Neural-network predictions for materials that may not exist (not first-principles results).

ML-r2SCAN+rVV10 run on AgIn₂SbSe₂ (space group I4̄m2), (001) face finished: ionization potential (IP) = 5.34 eV
ML-r2SCAN run on In₁₀O₁₆Sr (space group R3m) finished: G = 40.6 GPa
ML-r2SCAN run on CaLa₃Mg (space group C2/m) finished: plasma energy ħω_p = 1.99 eV
ML-r2SCAN run on Al₄Ca₄Ga₃In₈Zn₂ (space group P3m1) finished: plasma energy ħω_p = 4.04 eV